Crystal & Method & Unrelaxed work of separation W$_{sep}$ [J m-2] \\
\hline
Co(10$\bar{1}$0)–single-layer ZrS$_3$ interface & ML-r2SCAN+rVV10 & 3.31 \\
Sn(101)–single-layer PtTe$_2$ interface & ML-r2SCAN+rVV10 & 0.53 \\
In(101)–single-layer GeS interface & ML-r2SCAN+rVV10 & 0.49 \\
Pd(111)–single-layer WSSe (S side down) interface & ML-r2SCAN+rVV10 & 1.32 \\
Tl(0001)–single-layer PtSe$_2$ interface & ML-r2SCAN+rVV10 & 0.59 \\
VN(100)–single-layer SnSe interface & ML-r2SCAN+rVV10 & 0.69 \\
IrO$_2$(110)–single-layer MoSi$_2$N$_4$ interface & ML-r2SCAN+rVV10 & 0.51 \\
ZrC(100)–single-layer HfSe$_2$ interface & ML-r2SCAN+rVV10 & 0.69 \\
monolayer ZrS2 on ZrTe2 & ML-r2SCAN+rVV10 & 0.24 \\
Ru(11$\bar{2}$0)–single-layer MoSi$_2$N$_4$ interface & ML-r2SCAN+rVV10 & 0.86 \\
HfTe$_2$–single-layer GaTe interface & ML-r2SCAN+rVV10 & 0.23 \\
Al(100)–single-layer α-In$_2$Se$_3$ (tetrahedral In down) interface & ML-r2SCAN+rVV10 & 0.29 \\